Estimates, from a fitted model

For each compound: ML-estimated rigidity modulus [GPa]; ML-estimated bulk modulus [GPa]; ML-estimated maximum zone-centre phonon frequency [THz]; ML-estimated enthalpy of formation [eV/atom]; ML-estimated fusion temperature [kelvins]
Au1 K1, 9.6 20.3 3.02 -0.26 895
Ni0.94Pd0.06, 80 186 8.85 -0.02 1666
Ni2 Sb2 Se1 Zn1, 42.8 96 7.38 -0.35 1111
Yb2Cr2C3, 69 148 24.3 -0.35 1820
Co0.22Pd1.78Zn11, 44.3 108 7.41 -0.26 952
Ge4 Sc3 V2, 75 116 9.86 -0.76 1860
Cr1 Gd1 Ni4, 63 142 9.27 -0.23 1583
Cu0.08Al0.72Co6.32W0.88, 100 209 9.46 -0.09 1546